Machine-learning estimates, not calculations

ML-estimated r2SCAN+rVV10 predicts that the AlAs (110) [F-43m]/InSe (0001) [R3m] interface has a work of separation W_sep of 0.17 J m⁻². ML-estimated r2SCAN+rVV10 gives P6/mmm NbAu2(10-11) on Ia-3 AgSbF6(110) (remark: this method failed a lab check: work of separation) a work of separation W_sep of 1.39 J m⁻². ML-estimated r2SCAN+rVV10 gives the PtSn (10-10) [P63/mmc]/NbAs (103) [I41md] interface a work of separation W_sep of 1.31 J m⁻². ML-estimated r2SCAN+rVV10 gives the LaNi2 (110) [Fd-3m]/Nb2C (100) [Pnma] interface a work of separation W_sep of 3.41 J m⁻². ML-estimated r2SCAN+rVV10 predicts that the Zr3O (0001) [R-3c]/Bi2Se3 (0001) [R-3m] interface (remark: this method failed a lab check: work of separation) has a work of separation W_sep of 2.62 J m⁻². ML-estimated r2SCAN+rVV10 predicts that the Sb2S3 (101) [Pnma]/BiOCl (001) [P4/nmm] interface has a work of separation W_sep of 0.18 J m⁻². ML-estimated r2SCAN+rVV10 gives the LiPd (10-10) [P-6m2]/Ba3Nb2O8 (01-12) [R-3m] interface (remark: this method failed a lab check: work of separation) a work of separation W_sep of 0.88 J m⁻². ML-estimated r2SCAN+rVV10 predicts that the WC (10-11) [P-6m2]/Sr2NBr (10-14) [R-3m] interface (remark: this method failed a lab check: work of separation) has a work of separation W_sep of 2.07 J m⁻². ML-estimated r2SCAN+rVV10 gives the HfIr3 (100) [Pm-3m]/TiO2 (101) [I41/amd] interface (remark: this method failed a lab check: work of separation) a work of separation W_sep of 2.06 J m⁻². ML-estimated r2SCAN+rVV10 predicts that the LiH (100) [Fm-3m]/Bi2O2S (110) [Pnnm] interface has a work of separation W_sep of 0.61 J m⁻². ML-estimated r2SCAN+rVV10 gives I41md NbP(101) on P-6m2 MoP(10-11) a work of separation W_sep of 3.34 J m⁻². ML-estimated r2SCAN+rVV10 predicts that Ca (111)/YVO4 (110) (remark: this method failed a lab check: a work of adhesion's change between two substrates) has a work of separation W_sep of 1.36 J m⁻².